Machine-learning estimates, not calculations

- cubic ScRh$_3$ (100) on orthorhombic Ag$_2$O$_3$ (010): ML-predicted r2SCAN+rVV10 (remark: this method failed a lab check: work of separation) interfacial work of separation 8.37 J m⁻²
- hexagonal Ti (10-11) on tetragonal CaHI (001): ML-predicted r2SCAN+rVV10 (remark: this method failed a lab check: work of separation) interfacial work of separation 0.58 J m⁻²